| crystal | symmetry | theory | longitudinal speed of sound [km s⁻¹] |
|---|---|---|---|
| SrY3Cu8 | R3m | ML-DFT (r2SCAN) | 4.20 |
| Nb2GaSb | F-43m | ML-DFT (r2SCAN) | 5.16 |